Properties predicted by machine learning for real and hypothetical materials.

We ran ML-r²SCAN on a-Hf-La-O-N (cation ratio Hf:La = 63:37, N/(N+O) = 0.35) (remark: a learned potential made the glass) and found that its static dielectric constant ε0 is 24.1.
We ran ML-r²SCAN on amorphous zirconium silicon titanium oxide (Zr₀.₄₈Si₀.₂₈Ti₀.₂₄O₂) (remark: a learned potential made the glass) and found that its static dielectric constant ε0 is 16.1.
When a-SnBaInHfOx (Sn:Ba:In:Hf = 33:26:23:18) is calculated with ML-r²SCAN (remark: a learned potential made the glass), the static dielectric constant ε0 is 14.9.
When a-InGeSnZnOx (In:Ge:Sn:Zn = 48:24:14:14) is calculated with ML-r²SCAN (remark: a learned potential made the glass), the static dielectric constant ε0 is 13.8.
We ran ML-r²SCAN on a-Ta-Al-O-N (cation ratio Ta:Al = 90:10, N/(N+O) = 0.08) (remark: a learned potential made the glass) and found that its static dielectric constant ε0 is 18.3.
When amorphous B73Si18Al9 oxide is calculated with ML-r²SCAN (remark: a learned potential made the glass), the static dielectric constant ε0 is 3.71.
When a-TaLaHfOx (Ta:La:Hf = 63:33:4) is calculated with ML-r²SCAN (remark: a learned potential made the glass), the static dielectric constant ε0 is 20.1.
We ran ML-r²SCAN on a-PbSiHfAlOx (Pb:Si:Hf:Al = 38:35:20:7) (remark: a learned potential made the glass) and found that its static dielectric constant ε0 is 13.1.
We ran ML-r²SCAN on amorphous Si44N22C13B21 at 2.835 g/cm³ (remark: a learned potential made the glass) and found that its static dielectric constant ε0 is 15.1.
We ran ML-r²SCAN on a-SiKBOx (Si:K:B = 50:26:24) (remark: a learned potential made the glass) and found that its static dielectric constant ε0 is 5.16.
When amorphous Si42Se26S32 is calculated with ML-r²SCAN (remark: a learned potential made the glass), the static dielectric constant ε0 is 6.17.
When a-Ge–Te–Se (6 at.% Ge, 15 at.% Te and 79 at.% Se) is calculated with ML-r²SCAN (remark: a learned potential made the glass), the static dielectric constant ε0 is 12.0.
We ran ML-r²SCAN on a-In–Ge–Se (30 at.% In, 42 at.% Ge and 28 at.% Se) (remark: a learned potential made the glass) and found that its static dielectric constant ε0 is 26.4.
When amorphous Sc90Zr10 oxide is calculated with ML-r²SCAN (remark: a learned potential made the glass), the static dielectric constant ε0 is 21.0.
We ran ML-r²SCAN on a-SnAlGaOx (Sn:Al:Ga = 49:28:23) (remark: a learned potential made the glass) and found that its static dielectric constant ε0 is 12.5.
We ran ML-r²SCAN on a-BMgSiOx (B:Mg:Si = 67:18:15) (remark: a learned potential made the glass) and found that its static dielectric constant ε0 is 4.59.